Neither calculated nor measured, every value below is a machine-learned model's estimate of what the named method would find. Some random noise has been added.

For a vacancy of Sn next to Mn on Sn's site in rutile SnO2 (P42/mnm), we find the ML-estimated HSE06 hybrid DFT binding energy (positive if they attract) (between neutral defects) to be 2.3 eV.
The ML-estimated HSE06 hybrid DFT data give the binding energy (positive if they attract) (between neutral defects) for a substitutional vanadium impurity at the indium site adjacent to a substitutional carbon impurity at the oxygen site in cubic indium sesquioxide as 2.26 eV.
The ML-estimated HSE06 hybrid DFT functional places the E_b (neutral pair from neutral constituents, energy cost of separating the pair) for a Cl dopant on an O site complexed with a Mn interstitial in B4 ZnO at -0.41 eV.
Modelling a Se–H defect pair (Se_Si–H_i) in zinc-blende SiGe (ordered mixed crystal) with ML-estimated HSE06 hybrid DFT, one finds that the pairing energy (neutral pair from neutral constituents, energy released on pairing) is 1.3 eV.
At the ML-estimated HSE06 hybrid DFT level, the binding energy E$_b$ (positive = bound) for neutral pair from neutral constituents for Cr on Ge's site next to Cu on Ge's site in diamond-cubic Ge (Fd-3m) is 0.53 eV.
For Ti_i–Ta_i in zincblende ZnSe, the ML-estimated HSE06 hybrid DFT binding energy (positive if they attract) (between neutral defects) is about 2.15 eV.
The predicted pairing energy (positive if bound) for neutral pair from neutral constituents for substitutional Br on the Si site neighboring Cr at an interstitial site in zinc-blende Si0.5Ge0.5 (compositionally ordered alloy), using ML-estimated HSE06 hybrid DFT, is about 1.4 eV.
We report the ML-estimated HSE06 hybrid DFT E_bind (isolated defects minus complex) for neutral pair from neutral constituents for the Coᵢ–Oᵢ complex in zinc-blende SiGe (ordered alloy structure) as 0.7 eV.
We report the ML-estimated HSE06 hybrid DFT E<sub>bind</sub> (positive = bound) for neutral defects for C<sub>O</sub>–Cd<sub>Zr</sub> in monoclinic ZrO<sub>2</sub> as 2.39 eV.
In the case of the Cu_i defect at the buried interface of Gd₅Si₃ (relaxed from COD 1533596)-covered Si(111) (remark: an idealized interface), the segregation energy per dopant atom from ML-estimated r2SCAN meta-GGA is -0.8 eV.
The value we adopt for the ML-estimated HSE06 hybrid DFT total association energy (energy released when the vacancy and all dopants come together, all species neutral) of a cluster of one Al and three B substituted next to a vacancy in Ge is 0.34 eV.
Estimated relaxed adhesion energy (work per area to split the interface, minimized over which surface keeps the impurity) for TiN(001) on OsO₂(110) with 5.0 atoms of N per square nanometre trapped beneath the film (remark: this method has passed no lab check, and failed one on pairs that react) (ML-estimated r2SCAN+rVV10): 3.0 J/m2.
This section concerns Pd at an interstitial site at the buried interface of WNi₄ (relaxed from COD 1523560)-covered Si(100) (remark: an idealized interface), whose segregation energy (negative when the best interface site is more stable than a site inside the semiconductor) in ML-estimated r2SCAN meta-GGA is about -1.6 eV.
For Ni at an interstitial site trapped by a complex of one vacancy and two Ga on adjoining lattice sites in Si-I, the trap binding energy (last interstitial only, all species neutral, positive if trapped) expected from ML-estimated HSE06 hybrid DFT is about 2.4 eV.
The ML-estimated HSE06 hybrid DFT value of the trap binding energy (last interstitial only, all species neutral, positive if trapped) for interstitial Cr held at a vacant site bordered by four As in substitutional positions in diamond cubic Si (Fd-3m) is 1.4 eV.
